These calculated values have been blurred a little, so none is exact.

Evaluating the complex binding energy (neutral pair from neutral constituents, isolated defects minus complex) for a Ca substitutional on Y next to a Ca substitutional on Y in cubic yttrium sesquioxide (Ia-3) with approximate HSE06 gives 0.6 eV.
Result for Cl on Te's site next to a vacancy of Te in ZnTe (F-43m) (remark: Cl_Te–v_Te(0) can rearrange into a lower defect; the host may rearrange around Cl_Te–v_Te(0); v_Te can rearrange into a lower defect), approximate HSE06 level, complex binding energy (neutral pair from neutral constituents, isolated defects minus complex): 0.60 eV.
According to approximate HSE06, the complex binding energy (neutral pair from neutral constituents, isolated defects minus complex) for an As substitutional next to an In substitutional in germanium equals 1.7 eV.
Next is a Ge substitutional on Y next to a Ge substitutional on Y in bixbyite yttrium sesquioxide, where approximate HSE06 puts the complex binding energy (neutral pair from neutral constituents, isolated defects minus complex) at about 2.55 eV.
For Zn on Ga's site next to a vacancy of Ga in wurtzite GaN (P63mc) (remark: Zn_Ga–v_Ga(0) can rearrange into a lower defect; the host may rearrange around Zn_Ga–v_Ga(0); Zn_Ga–v_Ga can rearrange into a lower defect), we find the approximate HSE06 complex binding energy (neutral pair from neutral constituents, isolated defects minus complex) to be 1.0 eV.
